These calculated values have been blurred a little, so none is exact.

What does approximate DFT (r2SCAN) give for the vacancy formation energy of diffusion of the In_Nb-V_Nb complex in niobium? about 3.0 eV.
For reference, the approximate DFT (r2SCAN) vacancy formation energy for diffusion of the Sn_Mo-V_Mo complex in molybdenum is about 3.39 eV.
What does approximate DFT (r2SCAN) give for the vacancy formation energy of diffusion of the Zn_Ta-V_Ta complex in bcc tantalum? about 2.82 eV.
For Cr migration by the vacancy mechanism in Cu (Fm-3m, fcc, on Cu's site, paired with a vacancy of Cu), the vacancy formation energy expected from approximate DFT (r2SCAN) is 1.3 eV.
According to approximate DFT (r2SCAN), the vacancy formation energy for diffusion of the Nb_Cu-V_Cu complex in copper equals about 1.07 eV.
Q: What is the approximate DFT (r2SCAN) vacancy formation energy for diffusion of the In_Cu-V_Cu complex in copper? A: 1.46 eV.
